Predictions of a model fitted to DFT for real and hypothetical materials (not simulated directly)

With ML-r2SCAN with hybrid band edges, we obtain for Hf0.6Sc0.4O1.8 on top of 4H-SiC (remark: a learned potential made the glass; this method failed a lab check) a conduction band offset (CBO, barrier for electrons) of 0.77 eV.

Calculations on MgO0.73N0.18 on top of GaN with ML-r2SCAN with hybrid band edges (remark: a learned potential made the glass; this method failed a lab check) yield a conduction band offset (CBO, barrier for electrons) of 0.15 eV.

With ML-r2SCAN with hybrid band edges, we obtain for B2Ge2O7 on top of InSb (remark: a learned potential made the glass; this method failed a lab check) a conduction band offset (CBO, barrier for electrons) of 3.42 eV.

With ML-r2SCAN with hybrid band edges, after melting in r2SCAN, we obtain for amorphous PtO2 on SiGe (remark: this method failed a lab check) a conduction band offset (CBO, barrier for electrons) of 0.91 eV.

With ML-r2SCAN with hybrid band edges, we obtain for Ti2Gd2O7 on top of InP (remark: a learned potential made the glass; this method failed a lab check) a conduction band offset (CBO, barrier for electrons) of 1.90 eV.

Calculations on amorphous Si0.6Al0.4N1.2 on Ge with ML-r2SCAN with hybrid band edges (remark: a learned potential made the glass; this method failed a lab check) yield a conduction band offset (CBO, barrier for electrons) of 2.23 eV.

Calculations on Ta0.8Mg0.2O1.89N0.21 on top of 4H-SiC with ML-r2SCAN with hybrid band edges (remark: a learned potential made the glass; this method failed a lab check) yield a conduction band offset (CBO, barrier for electrons) of 0.18 eV.

With ML-r2SCAN with hybrid band edges, we obtain for Al0.5Be0.5O1.07N0.12 on top of Si (remark: a learned potential made the glass; this method failed a lab check) a conduction band offset (CBO, barrier for electrons) of 1.90 eV.

With ML-r2SCAN with hybrid band edges, we obtain for Y0.8Ga0.2O1.5 on top of ML WSe2 (remark: a learned potential made the glass; this method failed a lab check) a conduction band offset (CBO, barrier for electrons) of 2.32 eV.

With ML-r2SCAN with hybrid band edges, we obtain for TiO2 on top of ML MoTe2 (remark: a learned potential made the glass; this method failed a lab check) a conduction band offset (CBO, barrier for electrons) of -0.17 eV.

With ML-r2SCAN with hybrid band edges, we obtain for Al0.6Si0.4N1.13 on top of Ge (remark: a learned potential made the glass; this method failed a lab check) a conduction band offset (CBO, barrier for electrons) of 2.03 eV.

With ML-r2SCAN with hybrid band edges, we obtain for Pr0.8Al0.2O1.5 on top of 4H-SiC (remark: a learned potential made the glass; this method failed a lab check; 4f levels left out) a conduction band offset (CBO, barrier for electrons) of 0.31 eV.

Calculations on Pr0.7Nb0.3O1.8 on top of GaN with ML-r2SCAN with hybrid band edges (remark: a learned potential made the glass; this method failed a lab check; 4f levels left out) yield a conduction band offset (CBO, barrier for electrons) of 1.47 eV.

With ML-r2SCAN with hybrid band edges, we obtain for Hf0.8Sr0.2O1.1N0.47 on top of 4H-SiC (remark: a learned potential made the glass; this method failed a lab check) a conduction band offset (CBO, barrier for electrons) of 0.27 eV.

Calculations on Sc0.9Si0.1O1.55 on top of Si with ML-r2SCAN with hybrid band edges (remark: a learned potential made the glass; this method failed a lab check) yield a conduction band offset (CBO, barrier for electrons) of 1.67 eV.

With ML-r2SCAN with hybrid band edges, we obtain for Y0.9Hf0.1O1.55 on top of Si (remark: a learned potential made the glass; this method failed a lab check) a conduction band offset (CBO, barrier for electrons) of 1.63 eV.

With ML-r2SCAN with hybrid band edges, we obtain for BInO3 on top of GaN (remark: a learned potential made the glass; this method failed a lab check) a conduction band offset (CBO, barrier for electrons) of 0.15 eV.

Calculations on amorphous Sc2Ti2O7 on monolayer MoSe2 with ML-r2SCAN with hybrid band edges (remark: a learned potential made the glass; this method failed a lab check) yield a conduction band offset (CBO, barrier for electrons) of 0.91 eV.

Calculations on Zn0.6Lu0.4O1.2 on top of Si with ML-r2SCAN with hybrid band edges (remark: a learned potential made the glass; this method failed a lab check) yield a conduction band offset (CBO, barrier for electrons) of 0.16 eV.

With ML-r2SCAN with hybrid band edges, we obtain for Y2Mg2O5 on top of 4H-SiC (remark: a learned potential made the glass; this method failed a lab check) a conduction band offset (CBO, barrier for electrons) of -0.04 eV.

With ML-r2SCAN with hybrid band edges, we obtain for HfxTi1−xO2 (x = 0.9) on top of ML WS2 (remark: a learned potential made the glass; this method failed a lab check) a conduction band offset (CBO, barrier for electrons) of 1.52 eV.

With ML-r2SCAN with hybrid band edges, we obtain for amorphous Si1O1.22N0.52 on monolayer WSe2 (remark: a learned potential made the glass; this method failed a lab check) a conduction band offset (CBO, barrier for electrons) of 1.93 eV.

With ML-r2SCAN with hybrid band edges, we obtain for amorphous Mg0.8Al0.2O1.1 on GaSb (remark: a learned potential made the glass; this method failed a lab check) a conduction band offset (CBO, barrier for electrons) of 1.99 eV.

With ML-r2SCAN with hybrid band edges, we obtain for Ca0.7Al0.3O1.15 on top of GaN (remark: a learned potential made the glass; this method failed a lab check) a conduction band offset (CBO, barrier for electrons) of 1.54 eV.

With ML-r2SCAN with hybrid band edges, we obtain for Zn0.9Lu0.1O0.64N0.27 on top of InP (remark: a learned potential made the glass; this method failed a lab check) a conduction band offset (CBO, barrier for electrons) of 0.19 eV.

With ML-r2SCAN with hybrid band edges, we obtain for TixZr1−xO2 (x = 0.7) on top of InP (remark: a learned potential made the glass; this method failed a lab check) a conduction band offset (CBO, barrier for electrons) of 1.36 eV.

With ML-r2SCAN with hybrid band edges, we obtain for La0.7Nb0.3O1.8 on top of GaN (remark: a learned potential made the glass; this method failed a lab check) a conduction band offset (CBO, barrier for electrons) of 1.59 eV.

Calculations on Nd2Zn2O5 on top of GaN with ML-r2SCAN with hybrid band edges (remark: a learned potential made the glass; this method failed a lab check; 4f levels left out) yield a conduction band offset (CBO, barrier for electrons) of 0.50 eV.

Calculations on Hf0.9Ta0.1O1.76N0.2 on top of 4H-SiC with ML-r2SCAN with hybrid band edges (remark: a learned potential made the glass; this method failed a lab check) yield a conduction band offset (CBO, barrier for electrons) of 0.54 eV.

Calculations on In0.5Y0.5O1.29N0.14 on top of Ge with ML-r2SCAN with hybrid band edges (remark: a learned potential made the glass; this method failed a lab check) yield a conduction band offset (CBO, barrier for electrons) of 0.50 eV.

With ML-r2SCAN with hybrid band edges, we obtain for amorphous Ti0.6Ga0.4O1.8 on InGaP2 (remark: a learned potential made the glass; this method failed a lab check) a conduction band offset (CBO, barrier for electrons) of 0.93 eV.

With ML-r2SCAN with hybrid band edges, we obtain for B0.6Er0.4O1.5 on top of ML WSe2 (remark: a learned potential made the glass; this method failed a lab check; 4f levels left out) a conduction band offset (CBO, barrier for electrons) of 2.37 eV.